Calculated results with some random noise added

GeO2 (P42/mnm), C migration by the interstitial mechanism, rutile, charge +4
functional: approximate r2SCAN
rate-limiting migration barrier (along [0 0 1]): 1.8 eV

HfZrO4 (Pc), Al on Zr's site next to C on O's site, an ordered alloy
functional: approximate HSE06
binding energy for all-neutral constituents: 3.57 eV